monoclinic VSnO3F (space group C2/m) was studied in ML-r2SCAN+rVV10 (remark: without LO-TO splitting), where its top optical phonon equals 779 cm⁻¹.